Machine-learning estimates, not calculations

## 4H-SiC in P63mc, Cl on C's site next to F on C's site
ML-HSE06 results
binding energy (positive if they attract) (Cl_C(+3) + F_C(+1) → Cl_C–F_C(+4)): -0.14 eV

## m-HfO2, N_i defect immediately neighbouring the Cr_i defect
ML-predicted HSE06 results
remark: shallow levels aren't counted
E(-2/-3) − E_VBM: 4.62 eV

## ZB GaAs, Sb on Ga's site next to W on Ga's site
ML-estimated HSE06 results
binding energy with pair and constituents neutral: 0.71 eV

## β-Ga2O3, N substituting for O and Ta on the Ga sublattice on neighbouring sites
surrogate HSE06 results
remark: shallow levels aren't counted
ε(+3/+2) above the valence band maximum: 0.97 eV